Estimates, from a fitted model

# ML-estimated direct gap [electronvolts]; ML-estimated thermal conductivity [W/(m K)]; ML-estimated bulk modulus B [gigapascals]; ML-estimated volume per atom [Å³]; ML-estimated highest phonon frequency [meV]
SrDyAgSe3, 2.40, 1.03, 51, 25, 22
Cu5S2I6, 1.57, 0.93, 26, 28, 39
SrErSb4AgSe9, 1.02, 0.434, 43, 27, 27
GePbS2, 1.50, 0.84, 41, 23, 40